Machine-learning estimates, not calculations

| Crystal | Method | Remark | Result |
|---|---|---|---|
| film of cubic LiBr (110) on cubic AlP (110) | ML-r2SCAN+rVV10 | - | work per unit area to separate the interface into two free surfaces 0.86 J m-2 |
| film of rhombohedral RbSmO2 (0001) on 4H-CdBr2 (0001) | ML-r2SCAN+rVV10 | - | work per unit area to separate the interface into two free surfaces 0.26 J m-2 |
| film of cubic Rb2Se (110) on tetragonal HgCdTe2 (100) [zincblende (110)] | ML-r2SCAN+rVV10 | - | work per unit area to separate the interface into two free surfaces 0.5 J m-2 |
| film of cementite-type Cr3C (010) on monoclinic Te2O5 (001) | ML-r2SCAN+rVV10 | this method failed a lab check: work of separation | work per unit area to separate the interface into two free surfaces 4.05 J m-2 |
| film of trigonal TiTe2 (0001) on cubic Ca (100) | ML-r2SCAN+rVV10 | - | work per unit area to separate the interface into two free surfaces 1.64 J m-2 |
| film of cubic NaCl (100) on chalcopyrite-type CuPN2 (110) | ML-r2SCAN+rVV10 | - | work per unit area to separate the interface into two free surfaces 0.4 J m-2 |
| film of tetragonal V8N (100) on bct In (101) | ML-r2SCAN+rVV10 | - | work per unit area to separate the interface into two free surfaces 2.94 J m-2 |
| orthorhombic perovskite-structured LaGaO3 (120) with an Ir (111) overlayer | ML-r2SCAN+rVV10 | this method failed a lab check: a work of adhesion's change between two substrates | reversible work per unit area to separate the interface into two free surfaces 1.57 J m-2 |
| film of hexagonal Tb (0001) on cubic LiCl (100) | ML-r2SCAN+rVV10 | this method failed a lab check: work of separation | work per unit area to separate the interface into two free surfaces 0.39 J m-2 |
| film of orthorhombic MoO3 (100) on monoclinic LaTaO4 (100) | ML-r2SCAN+rVV10 | - | work per unit area to separate the interface into two free surfaces 0.56 J m-2 |
| film of hexagonal Co (10-10) on cubic InP (110) | ML-r2SCAN+rVV10 | this method failed a lab check: work of separation | work per unit area to separate the interface into two free surfaces 2.1 J m-2 |
| film of CsCl-type ErMg (100) on face-centered cubic Pd (100) | ML-r2SCAN+rVV10 | - | work per unit area to separate the interface into two free surfaces 4.58 J m-2 |
| Fm-3m KCl(100) on I4/mmm BaO2(001) | ML-r2SCAN+rVV10 | - | work per unit area to separate the interface into two free surfaces 0.29 J m-2 |
| film of orthorhombic PdGe (111) on cubic CaO (100) | ML-r2SCAN+rVV10 | this method failed a lab check: work of separation | work per unit area to separate the interface into two free surfaces 1.02 J m-2 |
| P63/mmc Ru(10-11) on P63/mmc Li3P(0001) | ML-r2SCAN+rVV10 | this method failed a lab check: work of separation | work per unit area to separate the interface into two free surfaces 1.98 J m-2 |
| film of rhombohedral Ni3C (01-12) on orthorhombic ScGe (001) | ML-r2SCAN+rVV10 | - | work per unit area to separate the interface into two free surfaces 3.34 J m-2 |